Note: every value here is a machine-learned estimate of the named method's result; none was calculated or measured. Some random noise has been added.

The estimated r2SCAN prediction for the segregation energy (negative when the best interface site is more stable than a site inside the semiconductor) of tin at a site normally held by Si at an interface site in the CuTe/Si(110) stack (remark: an idealized interface) is -0.22 eV.
For the segregation energy of nitrogen at a site normally held by Si at the CoSi (FeSi type)/SiGe(100) interface (remark: an idealized interface), estimated r2SCAN yields about -1.07 eV.
Method: estimated HSE06; property: E_bind (positive means attraction) for neutral pair from neutral constituents; structure: the complex formed by an Au-for-Zn substitution and Na in an interstitial position (Au_Zn–Naᵢ) in zinc-blende ZnS; value: 3.88 eV.
Estimated binding energy (positive if they attract) (between neutral defects) for Pd on Si's site next to Zn on Si's site in zinc-blende SiGe (F-43m, an ordered alloy) (estimated HSE06): 0.4 eV.
